Source of all values: a machine-learned model estimating the named method's output, not calculations or measurements. Some random noise has been added.

For a single carbon interstitial at the junction of HfGe₂ and Si (110) (remark: an idealized interface), the minimum segregation energy (interface minus semiconductor interior, at the most favourable site) expected from ML-predicted r2SCAN meta-GGA is about -2.2 eV.
Next is Au (001) in contact with VB (111) across an interface containing 7.6e14 boron atoms per square centimetre (remark: not checked against measurements), where ML-predicted r2SCAN meta-GGA puts the impurity-modified work of separation at 2.5 J m-2.
For Mo (110) on AlPO₄ (101̄2) with boron at an areal density of 10.4 nm^-2 trapped beneath the film (remark: not checked against measurements), the work of separation after relaxation at the ML-predicted r2SCAN meta-GGA level of theory is about 0.6 J m-2.
Based on ML-predicted r2SCAN meta-GGA, the solute segregation energy (energy with the dopant at its preferred interface site less that with it in the semiconductor) for interstitial chlorine at the Si (001) face beneath a layer of amorphous Al₀.₆Si₀.₄O₁.₇ (remark: an idealized interface; a learned potential made the glass) is estimated at -2.1 eV.
ML-predicted HSE06 hybrid DFT | Cr on Si's site next to interstitial Ag in α-quartz SiO2 (P3221) | binding energy (positive if they attract) (between neutral defects) | 4.9 eV
ML-predicted r2SCAN meta-GGA predicts the segregation energy per atom (most stable interface position minus a position inside the semiconductor) for the titanium interstitial in the interfacial region of Zr₅Si₃/Si (111) (remark: an idealized interface) to be -2.68 eV.
As for boron at an interstitial site at the interface of Si (001) with an overlayer of Mg (hcp) (remark: an idealized interface), the interface segregation energy (lowest-energy interface site minus semiconductor bulk site) with ML-predicted r2SCAN meta-GGA comes out at -2.9 eV.
Using ML-predicted HSE06 hybrid DFT, we find that the pairing energy (positive means attraction) for neutral defects for the Au-Se pair (Auᵢ–Se_Si) in zinc-blende SiGe (an ordered alloy) is 1.2 eV.
For the bulk-to-interface transfer energy (dopant energy at the best interface site minus that in the semiconductor) of hydrogen at an interstitial site at the Ge (110) face beneath a layer of TiSi (remark: an idealized interface), ML-predicted r2SCAN meta-GGA yields -1.31 eV.
Entry for the tantalum–strontium complex (Ta_i–Sr_Ti) in anatase TiO2: ML-predicted HSE06 hybrid DFT E_bind for neutral defects (energy cost of separating the pair) = 5.0 eV.
The predicted relaxed separation energy per unit area for the Be (0001)/Mo-terminated MoB₂ (0001) interface after the addition of fluorine at 3.2 atoms per nm² (remark: not checked against measurements), using ML-predicted r2SCAN meta-GGA, is 2.4 J m-2.
Using ML-predicted r2SCAN+rVV10, we find that the work of adhesion (energy per area to part the interface into relaxed surfaces, leaving the impurity where the energy is lower) for YB₆ (111) covered first with an amount of fluorine equivalent to 1.57 ML and then with Sb (0001) (remark: this method has passed no lab check, and failed one on pairs that react) is 0.4 J m-2.
The ML-predicted r2SCAN+rVV10 data give the relaxed separation energy per unit area for Ti-terminated Ti₅Si₃ (101̄1) coated with Pb (111), with sulfur at a coverage of 1.25 ML at the boundary (remark: this method has passed no lab check, and failed one on pairs that react) as 0.9 J m-2.
We report the ML-predicted HSE06 hybrid DFT pairing energy for neutral pair from neutral constituents (isolated defects minus complex) for P on Ge's site next to Ti on Ge's site in diamond-cubic Ge (Fd-3m) as about 1.7 eV.
The ML-predicted r2SCAN+rVV10 result for the work of adhesion (energy per area to part the interface into relaxed surfaces, leaving the impurity where the energy is lower) of Rh (111) on baddeleyite-type HfO₂ (001) with chlorine at 0.77 monolayer coverage trapped beneath the film (remark: this method failed a lab check: a work of adhesion's change between two substrates) is 0.9 J m-2.
With exchange and correlation described by ML-predicted r2SCAN meta-GGA, the minimum segregation energy (interface minus semiconductor interior, at the most favourable site) for a single gold interstitial at the junction of Sc₃Si₅ and Si (001) (remark: an idealized interface) is -2.3 eV.
The ML-predicted r2SCAN meta-GGA prediction for the energy of segregation (dopant at the optimal interface site minus dopant in the semiconductor) of the Zr₂Si/Ge (111) interface with an interstitial aluminum atom (remark: an idealized interface) is about -3.7 eV.
The predicted relaxed work of separation (impurity left on the energetically preferred surface) for the In (101)-on-Al-terminated AlB₂ (0001) interface carrying an amount of phosphorus equivalent to 0.57 ML (remark: not checked against measurements), using ML-predicted r2SCAN meta-GGA, is 0.44 J m-2.
